Estimated by a model fitted to DFT

| crystal | space group | system | functional | remark | result |
|---|---|---|---|---|---|
| Al2O3 | R-3c | Mg migration by the interstitial mechanism, corundum, charge 0 | surrogate DFT-r2SCAN | - | migration barrier 1.96 eV |
| C | Fd-3m | Ge on C's site next to interstitial F | surrogate DFT-HSE06 | shallow levels aren't counted | (0/-) thermodynamic transition level above the valence band edge 0.68 eV |
| beta-silicon nitride | - | Nb_Si-V_Si complex | ML-predicted DFT-HSE06 | shallow levels aren't counted | (3-/4-) thermodynamic transition level below the conduction band edge 0.82 eV |
| zinc sulfide | F-43m | vacancy-mediated F diffusion on the S sublattice, zinc-blende, 3+ charge state | ML-DFT-r2SCAN | - | migration barrier 1.6 eV |
| monoclinic HfO2 | P21/c | B on Hf's site next to Ca on Hf's site | ML-DFT-HSE06 | shallow levels aren't counted | (0/-) thermodynamic transition level above the valence band edge 0.93 eV |
| 4H-silicon carbide | P6_3mc | Sc_Si-O_i complex | ML-DFT-HSE06 | - | association energy (Sc_Si[0] + O_i[+] -> (Sc_Si–O_i)[+], > 0 is attractive) 1.5 eV |
| zinc-blende CdTe | F-43m | I on Te's site next to O on Te's site | ML-predicted DFT-HSE06 | - | association energy (I_Te[+] + O_Te[0] -> (I_Te–O_Te)[+], > 0 is attractive) 0.15 eV |
| wurtzite gallium nitride | P6_3mc | C_Ga-Re_Ga complex | ML-DFT-HSE06 | - | association energy (neutral pair from neutral constituents, > 0 is attractive) 1.3 eV |
| calcium fluoride | Fm-3m | Ga diffusing interstitially, fluorite-type, 3+ charge state | surrogate DFT-r2SCAN | - | migration barrier 1.96 eV |
| zinc-blende SiGe | F-43m | O on Ge's site next to interstitial C, an ordered alloy | surrogate DFT-HSE06 | - | association energy (EF at the CBM, > 0 is attractive) 2.45 eV |
| diamond cubic silicon | - | N_Si-Cu_i complex | estimated DFT-HSE06 | - | association energy (N_Si[-] + Cu_i[+] -> (N_Si–Cu_i)[0], > 0 is attractive) 1.51 eV |
| tantalum carbide | Fm-3m | vacancy-mediated Nb diffusion on the C sublattice, rock-salt | ML-DFT-r2SCAN | - | migration barrier 4.44 eV |
| diamond-cubic germanium | - | Au_Ge-Si_Ge complex | surrogate DFT-HSE06 | - | association energy (EF at the VBM, > 0 is attractive) -0.03 eV |
| periclase (magnesium oxide) | - | Be_Mg-V_O complex | estimated DFT-HSE06 | shallow levels aren't counted | (+/0) thermodynamic transition level above the valence band edge 4.09 eV |
| m-zirconia | - | Al_Zr-Fe_i complex | surrogate DFT-HSE06 | - | association energy (Al_Zr[-] + Fe_i[2+] -> (Al_Zr–Fe_i)[+], > 0 is attractive) 1.4 eV |
| InGaZnO4 | P2/m | Ta on In's site next to W on Ga's site, an ordered alloy | ML-estimated DFT-HSE06 | - | association energy (Ta_In[2+] + W_Ga[3+] -> (Ta_In–W_Ga)[5+], > 0 is attractive) -1.36 eV |
| zinc-blende gallium arsenide | F-43m | Cu_Ga-Co_i complex | ML-predicted DFT-HSE06 | - | association energy (Cu_Ga[2-] + Co_i[+] -> (Cu_Ga–Co_i)[-], > 0 is attractive) 0.89 eV |
| h-boron nitride | - | Ni_B-Cu_i complex | ML-estimated DFT-HSE06 | - | association energy (Ni_B[0] + Cu_i[+] -> (Ni_B–Cu_i)[+], > 0 is attractive) 1.98 eV |
| wurtzite zinc oxide | P6_3mc | Ag_Zn-F_i complex | ML-predicted DFT-HSE06 | - | association energy (Ag_Zn[0] + F_i[0] -> (Ag_Zn–F_i)[0], > 0 is attractive) 0.75 eV |
| disilicon dinitride oxide | Cmc2_1 | Ta diffusing interstitially, orthorhombic, neutral charge state | ML-DFT-HSE06 | - | migration barrier 1.12 eV |
| ordered Hf0.5Zr0.5O2 | Pc | Ga_O-K_Zr complex, an ordered alloy | estimated DFT-HSE06 | shallow levels aren't counted | (3-/4-) thermodynamic transition level below the conduction band edge 1.65 eV |
| rhombohedral lanthanum aluminate | R-3c | Li_Al-Zn_La complex | ML-estimated DFT-HSE06 | - | association energy (EF at the VBM, > 0 is attractive) 0.7 eV |
| rutile germanium dioxide | - | C_O-Na_Ge complex | ML-DFT-HSE06 | - | association energy (EF at the CBM, > 0 is attractive) -2.01 eV |
| hexagonal lanthanum oxide | - | S_O-Mn_i complex | ML-DFT-HSE06 | - | association energy (S_O[0] + Mn_i[+] -> (S_O–Mn_i)[+], > 0 is attractive) 0.56 eV |
| quartz (silica) | P3_221 | B_Si-Hf_Si complex | ML-DFT-HSE06 | - | association energy (B_Si[-] + Hf_Si[0] -> (B_Si–Hf_Si)[-], > 0 is attractive) 0.31 eV |
| rutile TiO2 | P42/mnm | C on O's site next to interstitial H | ML-predicted DFT-HSE06 | - | association energy (C_O[4+] + H_i[+] -> (C_O–H_i)[5+], > 0 is attractive) 0.35 eV |